Machine-learning estimates, not calculations

## P4/mmm PdHg(110) on Pm-3m NdZn(100)
ML-predicted r2SCAN+rVV10 results
work of separation: 2.52 J/m²

## Pd3S(001) deposited on TiN(100)
ML-predicted r2SCAN+rVV10 results
work of separation: 1.82 J/m²

## body-centered cubic W(110) deposited on Sr2Sn(001)
ML-predicted r2SCAN+rVV10 results
remark: this method failed a lab check: work of separation
work of separation: 1.95 J/m²

## Ba(110) on N-ended Ta2N(11−21) (ε-Fe2N structure)
ML-predicted r2SCAN+rVV10 results
remark: this method has passed no lab check, and failed one on pairs that react
work of separation: 1.65 J/m²